Surrogate-model predictions for known or invented materials

IrNi3 in No. 194 by ML-DFT (r2SCAN) => shear modulus 88 GPa
Ni14FeGa3O20 in No. 8 by ML-r2SCAN+U (remark: without LO-TO splitting) => highest-frequency Γ mode without LO–TO splitting 637 1/cm
Ag6Co2Sr3Se8 in No. 15 by ML-r2SCAN+rVV10 => shear modulus 19 GPa
film of Cd(0001) on NaTaO3(120) (orthorhombic perovskite type) by ML-r2SCAN+rVV10 with HSE06 band edges => Schottky barrier to the conduction band -0.1 eV
SnNi2Th2 in No. 65, (010) facet by an ML model of the study of adsorption in HSE06 (starting from r2SCAN's structures) => HSE06 adsorption energy of CO -1.9 eV
AmGa2LuO6 in No. 44 by ML-r2SCAN+U => formation energy per atom -2.9 eV atom⁻¹
AlxGa1−xP (x = 0.5)–InxAl1−xP (x = 0.25) heterointerface on GaAs(001) by ML-HSE06+SOC (remark: this method failed a lab check) => CBO (second layer relative to the first layer) 0.0 eV
In0.51Al0.22Ta0.19Zn0.08O1.65 glass by ML-DFT (r2SCAN) (remark: a learned potential made the glass) => DC dielectric constant 15
W5Si3 in contact with GaSb(100) by ML-r2SCAN with HSE06 band edges (remark: this method failed a lab check) => Schottky barrier to the conduction band 0.4 eV
Pd2Ti in No. 63, V_Pd migration, path: the easiest by ML-r2SCAN on a learned potential's paths => migration energy ΔEm 0.7 eV
amorphous Al65Sb35 oxynitride with 34% N by an ML model of a learned potential => density ρ 4.1 g/cm^3
V3SeO6 in No. 146 by ML-PBEsol+U (remark: without LO-TO splitting) => highest-frequency Γ mode without LO–TO splitting 721 1/cm